Machine-learning estimates, not calculations

Formula	Functional	Remark	Work of interfacial separation [J m-2]
Fd-3m YNi2(100) on P42/mnm RuIn3(001)	ML-predicted r2SCAN+rVV10	this method failed a lab check: work of separation	2.81
Fm-3m Cu(111) on Pnma SrCaSi(100)	ML-predicted r2SCAN+rVV10	this method failed a lab check: work of separation	1.35
SrGa₄ (112) on IrAs₃ (100)	ML-predicted r2SCAN+rVV10	this method failed a lab check: work of separation	1.45
WN (0001) on KLaS₂ (10-11)	ML-predicted r2SCAN+rVV10	this method failed a lab check: work of separation	1.41
HfTe₅ (010) on Nb₂AlC (0001)	ML-predicted r2SCAN+rVV10	-	2.18
YB₆ (110) on Mo₃Al₂C (110)	ML-predicted r2SCAN+rVV10	-	3.85
PdCu₃ (110) on CuAl₂ (101)	ML-predicted r2SCAN+rVV10	-	3.5
TiSi₂ (001) [Cmcm] on Nd₂O₃ (0001)	ML-predicted r2SCAN+rVV10	this method failed a lab check: work of separation	1.26
NiSb (10-11) on CoB (210)	ML-predicted r2SCAN+rVV10	-	2.89
W₂C (010) on NdAlO₃ (10-11)	ML-predicted r2SCAN+rVV10	this method failed a lab check: work of separation	2.16
Ge (111) on NaH (100)	ML-predicted r2SCAN+rVV10	-	0.74
CaAg (010) on Rb₂O (111)	ML-predicted r2SCAN+rVV10	this method failed a lab check: work of separation	0.61
Pm-3n Nb3Au(110) on P42/nmc HfO2(001)	ML-predicted r2SCAN+rVV10	this method failed a lab check: work of separation	2.69
YH₂ (110) on HfMo₂ (110)	ML-predicted r2SCAN+rVV10	-	2.86
Ca₃VN₃ (100) on Ca₄Sb₂O (001)	ML-predicted r2SCAN+rVV10	-	0.87
Pbam Y4C5(010) on Pmc21 AlInN2(010) [wurtzite (10-10)]	ML-predicted r2SCAN+rVV10	this method failed a lab check: work of separation	2.29